Estimates, from a fitted model

Columns: ML-estimated c lattice parameter [Å]; ML-estimated enthalpy of formation ΔH_f [eV/atom]; ML-estimated shear modulus [GPa]; ML-estimated bulk modulus [GPa]
B2Ce2Sb5 (R-3m) | 9.56 -0.57 33.3 69
Sr2TaBiO6 (R-3) | 14.02 -2.8 52 128
BaSn(BO3)2 (R-3) | 19.08 -2.7 43.6 95
Cs₃CrO₈ (I4̄2m, #121) | 8.31 -1.3 9.4 26.4
Pb₀.₀₀₉Ga₀.₀₀₁Sn₀.₂₉Sb₁.₇Te₃ (R3̄m, #166) | 36.11 -0.16 18.4 34.9
Er₂Au₂Pb (P4/mbm, #127) | 4.343 -0.78 33.7 90
Cs₂SiCl₆ (P6₃mc, #186) | 8.61 -1.9 5.1 10.9
RbNaZn₂O₃ (P4₂/mnm, #136) | 6.80 -1.7 29.8 69